Approximate values from a learned model for materials that may not exist (not calculations):

When HfTi3Ag10F26 (hafnium titanium silver fluoride) [#19] is calculated with ML-r²SCAN+rVV10, the predicted least direct gap slope with log volume is 1.88 eV.